Source of all values: a machine-learned model estimating the named method's output, not calculations or measurements. Some random noise has been added.

For reference, the surrogate DFT (r2SCAN) film-substrate work of separation (including relaxation, with the impurity remaining on the surface where it is more stable) for silver(111) on Ti-terminated pentatitanium trisilicide (10-11) with Cr at an areal density of 13.1 nm^-2 trapped beneath the film (remark: not checked against measurements) is about 2.5 J/m2.
Within surrogate r²SCAN+rVV10, the relaxed separation work (lower of the values for leaving the impurity on the film or on the substrate) for Sr-terminated strontium molybdate(IV) (001) covered first with an amount of B equivalent to 1.71 ML and then with antimony(0001) (remark: this method has passed no lab check, and failed one on pairs that react) comes to 0.8 J/m2.
Applied to aluminum(001) deposited over an amount of O equivalent to 0.20 ML on magnesium oxide (001) (remark: this method failed a lab check: a work of adhesion's change between two substrates), surrogate r²SCAN+rVV10 gives the relaxed film-substrate work of separation as 1.0 J/m2.
For AgMg(110) on gallium nitride (10-10) with 2.0 atoms of Cl per square nanometre where the two meet (remark: this method failed its lab check), the surrogate r²SCAN+rVV10 relaxed work of adhesion is 1.21 J/m2.
Property: work of adhesion (energy per area to part the interface into relaxed surfaces, leaving the impurity where the energy is lower); system: the interface between nickel(001) and titanium nitride (001) containing 0.15 ML of O (remark: this method has passed no lab check, and failed one on pairs that react); surrogate r²SCAN+rVV10 value: about 2.10 J/m2.
Within the surrogate r²SCAN+rVV10 approximation, the work of separation after relaxation for copper(111) bonded to lanthanum gallate (100) with an amount of B equivalent to 2/3 ML in between (remark: this method failed a lab check: a work of adhesion's change between two substrates) takes the value 1.9 J/m2.
Based on surrogate DFT (r2SCAN), the relaxed work of adhesion for molybdenum(110) in contact with lanthanum oxyorthosilicate (-101) across an interface containing Ti at a coverage of 0.62 ML (remark: not checked against measurements) is estimated at 1.56 J/m2.
When silver(111) on molybdenum monoboride (112) with Cl at 3.5 atoms per nm² trapped beneath the film (remark: not checked against measurements) is treated with surrogate DFT (r2SCAN), the work of separation is about 0.63 J/m2.
The surrogate DFT (r2SCAN) value of the separation energy per unit area (after relaxation, impurity kept on the side that minimizes the energy) for tin dioxide (101) coated with silver(001), with 3.7 atoms/nm² of S at the boundary (remark: not checked against measurements) is 0.4 J/m2.
